# Predictions of a model fitted to DFT for real and hypothetical materials (not calculations)

crystal & symmetry & method & result \\
\hline
TiMnAu4 & P4/mmm & ML-r2SCAN meta-GGA & spectral reflectance R(λ) at 450 nm 47.2 % \\
V5SbPt4 & P4/mmm & ML-r2SCAN meta-GGA & Poisson's coefficient ν 0.263 \\
Hf-Cu-Ag compound Hf5CuAg4 & P4/mmm & ML-r2SCAN meta-GGA & Poisson's coefficient ν 0.340 \\
LiOH(001) (P4/nmm) covered by Ag3PO4(100) (P-43n) & - & ML-r2SCAN+rVV10 & interface dipole (ID) 1.92 eV \\